## Pd8Al2Sn (C2/m)
ML-r²SCAN results
absorption of a small sphere in water (700 to 1350 nm): 5.41 μm²/μm³